Crystal  Space group  Theory  Remark  Top optical phonon [cm⁻¹]
CaMn4O8  P21/c, monoclinic  ML-PBEsol+U  without LO-TO splitting  676
Ge3SeS2  P21/m  ML-r²SCAN+rVV10  without LO-TO splitting  312
Ga2MnS3Te  P1, triclinic  ML-r²SCAN  without LO-TO splitting  340
Ca10Sc5Mn3Pd2O30  P21/c  ML-r²SCAN+U  without LO-TO splitting  746